Estimated by a model fitted to DFT

According to ML-r2SCAN+rVV10, HfTe2 (0001) on top of Ag3Sn (100) has a W_sep of 0.55 J/m2.
According to ML-r2SCAN+rVV10, β-W (111) on top of HgIn (10-14) has a W_sep of 3.19 J/m2.
At the ML-r2SCAN+rVV10 level, Sb (0001) on top of TiSb2 (110) shows a W_sep of 0.83 J/m2.
According to ML-r2SCAN+rVV10, PdHg (110) on top of Gd2BiO2 (101) has a W_sep of 1.12 J/m2.
At the ML-r2SCAN+rVV10 level, Al (100) on top of PtIn2 (111) shows a W_sep of 1.45 J/m2.
At the ML-r2SCAN+rVV10 level, Fm-3m PmPo(100) on Fd-3m HfMo2(110) shows a W_sep of 2.35 J/m2.
According to ML-r2SCAN+rVV10, TaRu (101) on top of Zr (10-10) has a W_sep of 4.13 J/m2.
At the ML-r2SCAN+rVV10 level, Zr5Al3C (0001) on top of Th2N2Te (101) (remark: this method failed a lab check: work of separation) shows a W_sep of 1.88 J/m2.
At the ML-r2SCAN+rVV10 level, ThN (100) on top of Sr (0001) shows a W_sep of 1.02 J/m2.
According to ML-r2SCAN+rVV10, Mg2NF (001) on top of CoO (100) has a W_sep of 2.35 J/m2.
At the ML-r2SCAN+rVV10 level, BaTe (100) on top of SrN2O6 (100) shows a W_sep of 0.3 J/m2.
At the ML-r2SCAN+rVV10 level, Pd2B (010) on top of AgI (100) (remark: this method failed a lab check: work of separation) shows a W_sep of 1.21 J/m2.
According to ML-r2SCAN+rVV10, P41212 Ti5Si4(001) on Fm-3m Co(100) has a W_sep of 4.6 J/m2.
According to ML-r2SCAN+rVV10, TaAs (101) on top of cubic ZrO2 (111) (remark: this method failed a lab check: work of separation) has a W_sep of 1.32 J/m2.
According to ML-r2SCAN+rVV10, RuAl (100) on top of Sr2Nb2O7 (010) (remark: this method failed a lab check: work of separation) has a W_sep of 1.8 J/m2.
At the ML-r2SCAN+rVV10 level, SrN2O6 (100) on top of AlInP2 (001) [zincblende (100)] shows a W_sep of 0.34 J/m2.